Output of a DFT surrogate for materials that may not exist

Formula  Symmetry  Functional  WF [eV]
Sc4GeZn5(132)  P4/m, tetragonal  ML-r2SCAN meta-GGA  3.9